Machine-learning estimates, not calculations

| Compound | Functional | Work of separation [J/m²] |
|---|---|---|
| P6/mmm YGa2(10-11) on I41md NbAs(103) | surrogate r2SCAN+rVV10 | 1.82 |
| TiS₃(10-1) (P2₁/m)/Ge(111) (Fd-3m) junction | surrogate r2SCAN+rVV10 | 0.92 |